Rough figures, taken from calculations and perturbed at random

We ran approximate HSE06 on C on O's site next to La on Hf's site in monoclinic HfO2 (P21/c) and found that its complex binding energy for total charge +2 is 0.95 eV.